Surrogate-model predictions

ML-estimated HSE06 gives Lu at a site normally held by Hf adjacent to Fe at a site normally held by Hf in monoclinic HfO2 a defect-pair binding energy for Fe_Hf(-1) + Lu_Hf(-1) → Fe_Hf–Lu_Hf(-2) of -0.14 eV.

estimated HSE06 predicts that Y on C's site next to interstitial C in 4H-SiC (remark: shallow levels aren't counted) has a transition level above valence band (-1/-2) of 3.11 eV.

surrogate HSE06 gives Sc on Al's site next to interstitial Mn in w-AlN a binding energy (positive if they attract) (Sc_Al(0) + Mn_i(-1) → Sc_Al–Mn_i(-1)) of 0.65 eV.

ML-HSE06 predicts that a nearest-neighbor pair of substitutional La on the Al sublattice and substitutional Be on the Al sublattice in corundum (Al2O3) has an energy lowering upon pairing, Be_Al(0) + La_Al(0) → Be_Al–La_Al(0) of 0.95 eV.

ML-estimated HSE06 predicts that the nearest-neighbour pair of one La atom in place of a host Zr atom and the Sb_Zr substitutional defect in Hf0.5Zr0.5O2 in hafnia's polar orthorhombic form, with Hf and Zr in alternate (001) planes has a binding energy (attraction positive) for La_Zr(-1) + Sb_Zr(-1) → La_Zr–Sb_Zr(-2) of 0.02 eV.

estimated HSE06 gives a Sb_Ga substitution paired with a Fe_i interstitial in alpha-GaN a neutral binding energy of 0.23 eV.

ML-predicted HSE06 predicts that Mg on Zr's site next to interstitial N in monoclinic ZrO2 (P21/c) has a reaction energy gain for Mg_Zr(-2) + N_i(-2) → Mg_Zr–N_i(-4) of -0.62 eV.